ML estimates for known or invented materials

When In0.625Al0.375As/AlAs0.3125P0.6875 on In0.375Ga0.625As(110) is calculated with ML-HSE06 + SOC (remark: this method failed a lab check), the barrier height for electrons going from In0.625Al0.375As to AlAs0.3125P0.6875 is 0.0 eV.